Machine-learning estimates, not calculations

Calculations on Ba on Si's site next to Zr on Si's site in α-quartz SiO2 (space group P3221) with ML-predicted HSE06 yield a pairing energy (positive if bound) for (Ba_Si-Zr_Si)²⁺ from Ba_Si²⁺ + Zr_Si⁰ of 0.84 eV.
With ML-predicted HSE06, we obtain for the Fe_i–Li_Cd pair in CdTe (cadmium(II) telluride) a pairing energy (positive if bound) for Fermi level in the middle of the gap of 0.53 eV.
With estimated HSE06, we obtain for interstitial Co next to interstitial Cr in diamond-cubic Ge (space group Fd-3m) (remark: shallow levels aren't counted) an ε(+/2+) − Ev of 0.31 eV.
With estimated HSE06, we obtain for the Cr_i–Mo_Hf pair in monoclinic hafnium dioxide a pairing energy (positive if bound) for Fermi level at the conduction band minimum of 0.45 eV.
With ML-estimated HSE06, we obtain for the Si_Al–Ca_Al pair in θ-aluminium oxide (remark: shallow levels aren't counted) an ε(+/2+) − Ev of 0.04 eV.
With ML-estimated HSE06, we obtain for the Nb_Al–Cd_Al pair in AlAs (aluminium arsenide) a pairing energy (positive if bound) for Fermi level at the conduction band minimum of 0.07 eV.
Calculations on Li on Cu's site next to interstitial Fe in Cu2O (space group Pn-3m) with ML-predicted HSE06 yield a pairing energy (positive if bound) for (Li_Cu-Fe_i)⁺ from Li_Cu⁰ + Fe_i⁺ of 0.26 eV.
Calculations on the Cu_i–Ag_Ga pair in GaN (gallium(III) nitride) with surrogate HSE06 (remark: shallow levels aren't counted) yield an Ec − ε(−/0) of 1.5 eV.
With ML-HSE06, we obtain for the Co_i–Sn_Zr pair in baddeleyite (zirconium oxide) (remark: shallow levels aren't counted) an ε(+/2+) − Ev of 2.68 eV.
Calculations on Li on Hf's site next to Sb on Hf's site in HfZrO4 (space group Pc) (an ordered alloy) with ML-predicted HSE06 yield a pairing energy (positive if bound) for neutral defects of 3.54 eV.
Calculations on the La_Ga–Hf_Ga pair in GaAs (gallium(III) arsenide) with ML-predicted HSE06 yield a pairing energy (positive if bound) for (Hf_Ga-La_Ga)⁺ from Hf_Ga⁺ + La_Ga⁰ of 0.05 eV.
Calculations on Fe on Zn's site next to N on O's site in InGaZnO4 (space group P2/m) (an ordered alloy) with estimated HSE06 (remark: shallow levels aren't counted) yield an ε(+/4+) − Ev of 0.66 eV.
With ML-HSE06, we obtain for the H_i–I_C pair in 3C-carborundum a pairing energy (positive if bound) for (I_C-H_i)⁴⁺ from I_C³⁺ + H_i⁺ of -0.94 eV.
With ML-estimated r2SCAN, we obtain for Bi_i diffusion in bixbyite yttrium(III) oxide (+3 charge state) a migration barrier of 1.71 eV.
Calculations on the Be_i–Te_Si pair in Si (elemental silicon) with ML-HSE06 yield a pairing energy (positive if bound) for Fermi level in the middle of the gap of 0.81 eV.
With surrogate HSE06, we obtain for the Nb_Sn–Mg_Sn pair in cassiterite (stannic oxide) a pairing energy (positive if bound) for (Mg_Sn-Nb_Sn)⁻ from Mg_Sn²⁻ + Nb_Sn⁺ of 1.39 eV.
With estimated HSE06, we obtain for the Na_i–Na_Zn pair in ZnO (zinc(II) oxide) a pairing energy (positive if bound) for (Na_Zn-Na_i)⁰ from Na_Zn⁻ + Na_i⁺ of 0.74 eV.
With ML-HSE06, we obtain for Re on Al's site next to Te on N's site in wurtzite AlN (space group P63mc) a pairing energy (positive if bound) for (Re_Al-Te_N)⁺ from Re_Al⁰ + Te_N⁺ of 0.86 eV.
Calculations on Nb on Mg's site next to interstitial Cl in MgO (space group Fm-3m) with estimated HSE06 yield a pairing energy (positive if bound) for (Nb_Mg-Cl_i)⁺ from Nb_Mg⁺ + Cl_i⁰ of 1.05 eV.
Calculations on the N_O–Mn_Ti pair in rutile titania (space group P42/mnm, No. 136) with ML-estimated HSE06 yield a pairing energy (positive if bound) for neutral defects of 0.29 eV.
With ML-estimated HSE06, we obtain for the Ga–vacancy pair moving on the O sublattice in α-quartz germanium oxide (+1 charge state) a migration barrier of 3.21 eV.
With surrogate HSE06, we obtain for the Be_i–Al_In pair in bixbyite indium sesquioxide a pairing energy (positive if bound) for (Al_In-Be_i)²⁺ from Al_In⁰ + Be_i²⁺ of 0.43 eV.
With ML-HSE06, we obtain for Mo on Ga's site next to interstitial O in β-Ga2O3 (space group C2/m) (remark: shallow levels aren't counted) an Ec − ε(+/2+) of 2.82 eV.
Calculations on the Nb_Ca–N_F pair in cubic calcium difluoride with ML-HSE06 yield a pairing energy (positive if bound) for (N_F-Nb_Ca)³⁺ from N_F⁺ + Nb_Ca²⁺ of 1.31 eV.